Crystal, Space group, Case, Functional, Tensile surface stress averaged over directions [N/m]
Hf₄Ca₂₃GeO₃₂, Cm, (100) surface plane, ML-r²SCAN, 0.9
GdCoAl4, Pmma, (001) surface, ML-r²SCAN, 1.3
K₃BS₃, P2₁/c, (100) surface plane, ML-r²SCAN+rVV10, 0.2
ordered Ba₂Zn₀.₅Mg₀.₅, P4/mmm, (100) surface plane, ML-r²SCAN, 0.2
Rh₂US₂, P4/nmm, (112) surface plane, ML-r²SCAN, 1.4
MgTi3V2CuO12, Imma, (001) surface, ML-r²SCAN+U, 0.4
ScPB4, Pbam, (211) surface, ML-r²SCAN, 1.3
GaPtZrMg, F4̄3m, (210) surface plane, ML-r²SCAN, 2.1
Ga₃Pd₂La, P4/mmm, (103) surface plane, ML-r²SCAN, 1.0
Cu₂MnLa₂, P4/mbm, (100) surface plane, ML-r²SCAN, 0.6
C₁₀H₁₂I₁₀S₈, P1̄, (121) surface plane, ML-r²SCAN+rVV10, 0.0
ZnCd₂Se₂S, Cmc2₁, (100) surface plane, ML-r²SCAN+rVV10, 0.2
PuBaF₆, R3̄m, (101̄0) surface plane, ML-r²SCAN, 0.7
Mo₃La₄O₁₀, P2₁/c, (101̄) surface plane, ML-r²SCAN, 0.7
NiSr₂SO₆, Fm3̄m, (111) surface plane, ML-r²SCAN+U, -1.2
In₆AuRhSr₂, Immm, (011) surface plane, ML-r²SCAN, 0.6